Machine-learning estimates, not calculations

At the ML-estimated r²SCAN+rVV10 level, Be(0001) on fluorite-type CdF2(111) (remark: this method failed a lab check: a work of adhesion's change between two substrates) shows a work of interfacial separation per unit area of 0.8 J m-2.
At the ML-estimated r²SCAN+rVV10 level, hexagonal NiAs(10-10) on top of hexagonal YSi2(11-20) shows an interface separation energy of 1.2 J m-2.
According to ML-estimated r²SCAN+rVV10, hexagonal Zr3Al3C5(0001) on top of hexagonal WC(10-11) has an interface separation energy of 2.9 J m-2.
According to ML-estimated r²SCAN+rVV10, delafossite PtCoO2(0001) on top of orthorhombic Fe3Al2Si4(010) has an interface separation energy of 5.5 J m-2.
At the ML-estimated r²SCAN+rVV10 level, rhombohedral Sr2NI(10-14) on top of trigonal SrMg2As2(10-11) shows an interface separation energy of 0.9 J m-2.
According to ML-estimated r²SCAN+rVV10, face-centered cubic Ac(100) on top of tetragonal BaSrTi2O6(110) [perovskite (100)] (remark: this method failed a lab check: work of separation) has an interface separation energy of 2.8 J m-2.
At the ML-estimated r²SCAN+rVV10 level, β-BiF3(100) on top of cubic SnTe(100) shows an interface separation energy of 0.4 J m-2.
According to ML-estimated r²SCAN+rVV10, monoclinic Ir4Si5(100) on top of cubic LaPb3(111) has an interface separation energy of 1.8 J m-2.
According to ML-estimated r²SCAN+rVV10, trigonal HfS2(0001) on top of rhombohedral ZnPdF6(0001) has an interface separation energy of 0.3 J m-2.
At the ML-estimated r²SCAN+rVV10 level, tetragonal BaO2(110) on top of orthorhombic Ba2ZnSb2(110) shows an interface separation energy of 0.5 J m-2.
At the ML-estimated r²SCAN+rVV10 level, P-6m2 WC(11-20) on P6/mmm CoSn(20-21) shows an interface separation energy of 3.4 J m-2.
According to ML-estimated r²SCAN+rVV10, cubic LaPt2(110) on top of cubic Cu3Au(100) has an interface separation energy of 2.9 J m-2.
According to ML-estimated r²SCAN+rVV10, hexagonal Ho(10-10) on top of cubic YbHg(100) has an interface separation energy of 2.5 J m-2.
According to ML-estimated r²SCAN+rVV10, Pm-3m ThTe(110) on Ia-3 Y2O3(110) (remark: this method failed a lab check: work of separation) has an interface separation energy of 1.9 J m-2.
According to ML-estimated r²SCAN+rVV10, face-centered cubic Al(110) on top of hexagonal ZrNi3(10-11) has an interface separation energy of 4.5 J m-2.
At the ML-estimated r²SCAN+rVV10 level, t-HfO2(100) on top of scheelite ZrGeO4(112) shows an interface separation energy of 1.3 J m-2.
According to ML-estimated r²SCAN+rVV10, hexagonal ZrB2(10-11) on top of hexagonal Re(10-10) has an interface separation energy of 5.2 J m-2.
At the ML-estimated r²SCAN+rVV10 level, scheelite HfGeO4(001) on top of tetragonal Ca4Sb2O(001) shows an interface separation energy of 0.7 J m-2.
At the ML-estimated r²SCAN+rVV10 level, cubic ScSb(100) on top of cubic InAs(110) (remark: this method failed a lab check: work of separation) shows an interface separation energy of 0.8 J m-2.
According to ML-estimated r²SCAN+rVV10, hexagonal TiSe(10-10) on top of face-centered cubic Rh(111) has an interface separation energy of 3.1 J m-2.
According to ML-estimated r²SCAN+rVV10, orthorhombic CuSe2(101) on top of cubic ScPd3(100) has an interface separation energy of 2.8 J m-2.
At the ML-estimated r²SCAN+rVV10 level, tetragonal BaNb4O6(001) on top of cubic VFeSb(100) (remark: this method failed a lab check: work of separation) shows an interface separation energy of 1.8 J m-2.
According to ML-estimated r²SCAN+rVV10, L12-ordered CuAu3(110) on top of hexagonal VP(10-10) has an interface separation energy of 2.1 J m-2.
According to ML-estimated r²SCAN+rVV10, B2 HoHg(110) on top of orthorhombic TiSi(001) has an interface separation energy of 2.3 J m-2.